Approximate values: calculated results with some random noise added.

This section concerns Ga-doped W at 800 K, whose segregation energy at the deepest site in approximate r2SCAN is -1.5 eV.
Estimated segregation energy at the deepest site for Cu-doped W at 450 K (approximate r2SCAN): about -1.64 eV.
When Co-doped Ti at 500 K is treated with approximate r2SCAN, the segregation energy at the deepest site is about -1.02 eV.
Applied to In-doped Pt at 850 K, approximate r2SCAN gives the segregation energy at the deepest site as -0.32 eV.
The approximate r2SCAN value of the segregation energy at the deepest site for Hg-doped Ta at 450 K is about -0.17 eV.
The table lists the approximate r2SCAN segregation energy at the deepest site for Mn-doped Au at 750 K as -0.26 eV.
What does approximate r2SCAN give for the segregation energy at the deepest site of B in W at 600 K? about -4.8 eV.
For Ge-doped Au at 650 K, we find the approximate r2SCAN segregation energy at the deepest site to be about -0.7 eV.
For H-doped Ti at 750 K, the segregation energy at the deepest site at the approximate r2SCAN level of theory is 0.13 eV.
For the segregation energy at the deepest site of Na in hcp Co at 600 K, approximate r2SCAN yields -0.63 eV.
